Surrogate-model predictions

According to ML-predicted r2SCAN+rVV10, the body-centered cubic Li(111)/tetragonal Mo2N(001) interface has a separation work of 2.14 J/m2.
According to ML-predicted r2SCAN+rVV10, P-3m1 CaI2(0001) on R-3m KHoS2(0001) has a separation work of 0.14 J/m2.
According to ML-predicted r2SCAN+rVV10, the orthorhombic BaMgF4(010)/orthorhombic PrScO3(001) interface has a separation work of 1.02 J/m2.
At the ML-predicted r2SCAN+rVV10 level, the hexagonal TaB2(10-12)/face-centered cubic Pt(111) interface shows a separation work of 4.72 J/m2.
According to ML-predicted r2SCAN+rVV10, the monoclinic TaAs2(20-1)/orthorhombic NbB(010) interface has a separation work of 3.61 J/m2.
According to ML-predicted r2SCAN+rVV10, the hexagonal close-packed Lu(0001)/stannite-type Cu2CdSnTe4(101) interface (remark: this method failed a lab check: work of separation) has a separation work of 2.57 J/m2.
At the ML-predicted r2SCAN+rVV10 level, the orthorhombic Ag2SO4(011)/orthorhombic CaZrO3(010) interface shows a separation work of 1.19 J/m2.
According to ML-predicted r2SCAN+rVV10, the tetragonal Mo5Ge3(100)/cubic MnS(100) interface (remark: this method failed a lab check: work of separation) has a separation work of 1.48 J/m2.